Surrogate-model predictions

formula & method & remark & interfacial work of separation [J/m2] \\
\hline
MoC(10−11) covered by Li(110) & ML-r²SCAN+rVV10 & this method has passed no lab check, and failed one on pairs that react & 2.09 \\
cubic Al(110)/tetragonal VNi3(001) & ML-r²SCAN+rVV10 & - & 4.01 \\
LiYF4(101) covered by Ca(111) & ML-r²SCAN+rVV10 & this method failed a lab check: a work of adhesion's change between two substrates & 0.61 \\
cubic Ac(111)/hexagonal NbAu2(10-10) & ML-r²SCAN+rVV10 & - & 2.9 \\
orthorhombic AlTaO4(010)/rhombohedral KErTe2(10-14) & ML-r²SCAN+rVV10 & - & 0.95 \\
rhombohedral Pt3Te4(0001)/cubic TaN(100) & ML-r²SCAN+rVV10 & - & 1.21 \\
cubic LaS(100)/hexagonal YB2(11-20) & ML-r²SCAN+rVV10 & - & 1.52 \\
orthorhombic AuSn4(010)/tetragonal PaAs2(001) & ML-r²SCAN+rVV10 & - & 0.96 \\
cubic RuAl(100)/tetragonal SrS2(112) & ML-r²SCAN+rVV10 & this method failed a lab check: work of separation & 3.19 \\
Fm-3m LuS(100) on Pbca PdS2(001) & ML-r²SCAN+rVV10 & this method failed a lab check: work of separation & 1.78 \\
hexagonal YSi2(10-11)/orthorhombic WTe2(001) & ML-r²SCAN+rVV10 & - & 0.45 \\
hexagonal Tl(10-10)/orthorhombic PdGe(011) & ML-r²SCAN+rVV10 & - & 1.44 \\
P63/mmc Ti2AlC(0001) on I4/mmm Ca2ZnN2(110) & ML-r²SCAN+rVV10 & this method failed a lab check: work of separation & 3.6 \\
monoclinic Ta6S(100)/cubic Ag(110) & ML-r²SCAN+rVV10 & - & 2.54 \\
LiYF4(101) covered by Cu(111) & ML-r²SCAN+rVV10 & this method failed a lab check: a work of adhesion's change between two substrates & 0.43 \\
Im-3m Cr(100) on F-43m ZnTe(110) & ML-r²SCAN+rVV10 & this method failed a lab check: work of separation & 1.31 \\